Machine-learning estimates, not calculations

crystal & symmetry & case & method & remark & result \\
\hline
monoclinic HfO2 & - & nearest-neighbor pair of a lithium interstitial and interstitial hydrogen & ML-HSE06 & - & binding energy evaluated at the host's own trapped hole's level -0.09 eV \\
wurtzite BeO & - & substitutional Mo on the Be sublattice beside Ca on the Be site & surrogate HSE06 & - & equilibrium binding energy at the conduction band's bottom 0.24 eV \\
zinc-blende SiC & - & Co_i-Li_i complex & ML-HSE06 & - & reaction energy gain for Co_i(+1) + Li_i(+1) → Co_i–Li_i(+2) -0.27 eV \\
cubic GaP & - & Ag at a Ga site paired with a Cl atom at an interstitial site & ML-predicted HSE06 & shallow levels aren't counted & -1/-2 charge-state transition energy above the VBM 1.79 eV \\
alpha-Al2O3 & R-3c & C at an interstitial site paired with a vacancy left by a missing O atom at nearest-neighbour distance & ML-predicted HSE06 & - & binding energy (positive if they attract) (v_O(+1) + C_i(+1) → v_O–C_i(+2)) 2.1 eV \\
β-Ga2O3 & C2/m & B_Ga-S_O complex & surrogate HSE06 & shallow levels aren't counted & thermodynamic charge transition level (+2/0) from the valence band 1.75 eV \\
α-quartz SiO2 & - & nearest-neighbor pair of Sn on the Si site and substitutional Fe on the Si sublattice & ML-predicted HSE06 & - & energy lowering upon pairing, Fe_Si(0) + Sn_Si(0) → Fe_Si–Sn_Si(0) 0.18 eV \\
Si & - & Fe on Si moving with a neighbouring V_Si in charge state -1, diamond-cubic & surrogate r2SCAN & - & migration enthalpy 1.32 eV \\
BN & - & Bi interstitial carrying total charge -1, zinc-blende & ML-estimated r2SCAN & - & long-range migration barrier 2.39 eV \\
wurtzite GaN & P63mc & W occupying one Ga site as a nearest neighbour of a single Y atom replacing Ga & ML-HSE06 & - & association energy for W_Ga(0) + Y_Ga(0) → W_Ga–Y_Ga(0) 0.22 eV \\
litharge-type SnO & - & nearest-neighbour pair of one As atom in place of a host O atom and K on the Sn sublattice & estimated HSE06 & shallow levels aren't counted & ε(+1/0) − E_V 0.26 eV \\
monoclinic ZrO2 & - & Hf replacing a Zr atom paired with Se in place of one O atom & surrogate HSE06 & shallow levels aren't counted & (0/-1) level measured from the valence band maximum 5.11 eV \\
Si2N2O & Cmc21 & migration of interstitial platinum, orthorhombic, charge +2 & surrogate r2SCAN & - & migration barrier 0.93 eV \\
tetragonal SrTiO3 & I4/mcm & Cl_O-Mg_Sr complex & surrogate HSE06 & - & stabilization energy of the pair in Cl_O(+1) + Mg_Sr(0) → Cl_O–Mg_Sr(+1) 0.27 eV \\
bulk 2H-WS2 & - & Te_S substitution paired with a Mn atom at an interstitial site & ML-estimated HSE06 & - & binding energy (Fermi level at the valence band's top) -0.08 eV \\
InGaZnO4 & - & Al on interstitial sites with charge +1, ordered crystalline & ML-estimated r2SCAN & - & activation energy for migration 1.17 eV \\
zinc-blende InP & - & F_P-H_i complex & surrogate HSE06 & - & binding energy (positive if they attract) (F_P(0) + H_i(+1) → F_P–H_i(+1)) 1.59 eV \\
Cu2O & Pn-3m & Co on interstitial sites, q = +1, cuprite & ML-predicted r2SCAN & - & migration barrier 0.64 eV \\
Sc2O3 & Ia-3 & interstitial Hf [+4], bixbyite & ML-predicted HSE06 & - & kinetic barrier to long-range diffusion 2.32 eV \\
zinc-blende BAs & - & Si on As's site next to interstitial Fe & estimated HSE06 & shallow levels aren't counted & thermodynamic charge transition level (+1/0) from the valence band 0.67 eV \\
wurtzite ZnO & - & oxygen vacancy paired with a F_i interstitial & ML-HSE06 & - & neutral-state association energy 2.14 eV \\
cubic Y2O3 & - & F on the O sublattice and one Mn atom in an interstitial position side by side & estimated HSE06 & - & charge-neutral pair binding energy 0.59 eV \\
2H-AlN & - & first-neighbour pair formed by the P_N substitutional defect and one N atom in an interstitial position & estimated HSE06 & - & binding energy (positive if they attract) (P_N(0) + N_i(-1) → P_N–N_i(-1)) 0.5 eV \\
rock-salt MgO & - & Hf on Mg's site next to Sc on Mg's site & estimated HSE06 & - & neutral complex dissociation energy 0.6 eV \\
diamond & - & substitutional N on the C site and a single Pd atom replacing C on neighbouring sites & ML-HSE06 & - & binding energy (positive if they attract) (N_C(0) + Pd_C(-1) → N_C–Pd_C(-1)) 3.96 eV \\
quartz-type GeO2 & - & Ni interstitial beside an Ag_Ge substitution & ML-predicted HSE06 & shallow levels aren't counted & +2/+1 level, VBM-referenced 0.14 eV \\
zinc-blende GaAs & - & complex of one Zn atom in place of a host Ga atom and substitutional Ti on the Ga site at nearest-neighbour separation & ML-estimated HSE06 & - & neutral complex dissociation energy 1.01 eV \\
ZrSiO4 & I41/amd & Mg_Zr-V_O complex & ML-HSE06 & - & binding energy of the complex formed via Mg_Zr(-2) + v_O(0) → Mg_Zr–v_O(-2) 0.19 eV \\
2H-WSe2 & P63/mmc & Lu_W substitutional defect immediately neighbouring a single Sr atom replacing W & ML-HSE06 & - & binding energy associated with Lu_W(0) + Sr_W(+1) → Lu_W–Sr_W(+1) 1.46 eV \\
SiGe, ordered as zinc blende (the real alloy is random) & - & S occupying one Ge site paired with O at an interstitial site at nearest-neighbour distance & ML-HSE06 & shallow levels aren't counted & transition level below conduction band (+2/0) 0.55 eV \\
anatase TiO2 & I41/amd & W_Ti substitutional defect adjacent to a single Si atom replacing O & surrogate HSE06 & shallow levels aren't counted & CBM-referenced depth of ε(+8/+6) 1.61 eV \\
YOF & R-3m & tellurium migration by the interstitial mechanism, rhombohedral, charge 0 & ML-estimated r2SCAN & - & kinetic barrier to long-range diffusion 1.31 eV \\